Formula & Symmetry & System & Method & Vacuum work function [eV] \\
\hline
La$_8$CoAl$_2$ & C2/m, No. 12 & (10$\bar{1}$) slab & ML-DFT-r2SCAN & 2.71 \\
Zr$_4$V$_3$ & C2/c, No. 15 & (111) slab & ML-DFT-r2SCAN & 3.49 \\
Ba$_2$Pd$_2$Sb & Fdd2, No. 43 & (132) slab & ML-DFT-r2SCAN & 2.72 \\
Ag6Sn6SbPd3 & P1 & (-313) surface & ML-r²SCAN+rVV10 & 4.48 \\